Estimates, from a fitted model

# ML-estimated heat of formation [eV/atom]; ML-estimated polycrystalline shear modulus [GPa]
Ca2MoO5, -2.84 34
Cu4LaSe5Tl2, -0.67 20
LiSb, -0.44 15
LiNSr, -0.60 31
lithium gallium hydride, -0.14 7.5
F4NRe (No. 79), -1.70 11
AgDyMg3, -0.19 25
GdN5O14, -0.73 12
Sm2Cu0.8Pd0.2O4 (No. 139), -2.94 65
Al2Co2S5, -0.95 33
AgFK3, -1.07 6.6
V2Si, -0.55 110
B4Pb4S11Zn, -0.57 17
AgCoSe2 (No. 166), -0.29 24
CoO7Rb2Si2Zn, -2.47 31
InP2, -0.23 33
Al3CaNdO7, -3.56 61
tungsten difluoride dioxide, -2.42 30
TlGaCl4, -1.34 6.4
ClHO16P6Sn, -2.14 21
BiMo, 0.19 48
Ba0.18Ca0.82O, -3.20 66
Y1.4Gd0.6O3, -3.89 65
osmium disilicide, -0.39 120